Estimates for ideal, clean interfaces

We ran ML-estimated r²SCAN+rVV10 on Hf (10-11) deposited on Y2BiO2 (101) and found that its ideal work of separation is 2.4 J/m2. When TiSi2 (111) [Fddd] deposited on TaAs (001) is calculated with ML-estimated r²SCAN+rVV10, the ideal work of separation is 3.88 J/m2. When BaSe3 (100) deposited on GaS (0001) is calculated with ML-estimated r²SCAN+rVV10, the ideal work of separation is 0.19 J/m2. When Pna21 ZnSiN2(010) on I4/mmm Ba4As2O(001) is calculated with ML-estimated r²SCAN+rVV10, the ideal work of separation is 1.55 J/m2. When Ni (111) on top of Ta2B (101) is calculated with ML-estimated r²SCAN+rVV10 (remark: this method has passed no lab check, and failed one on pairs that react), the ideal work of separation is 4.61 J/m2. We ran ML-estimated r²SCAN+rVV10 on NbB (001) deposited on monoclinic Ga2O3 (100) (remark: this method failed a lab check: work of separation) and found that its ideal work of separation is 1.67 J/m2. When TaGe2 (10-11) deposited on orthorhombic BiVO4 (010) is calculated with ML-estimated r²SCAN+rVV10 (remark: this method failed a lab check: work of separation), the ideal work of separation is 0.93 J/m2. We ran ML-estimated r²SCAN+rVV10 on Gd2Sn2O7 (110) deposited on Y3TaO7 (100) and found that its ideal work of separation is 1.35 J/m2.